Surrogate-model predictions

hafnium oxide [Pca21], nearest-neighbor V_{O}–As_{Hf} pair | estimated hybrid DFT (HSE06) (remark: shallow levels aren't counted) | transition level above valence band (+1/-1) 3.89 eV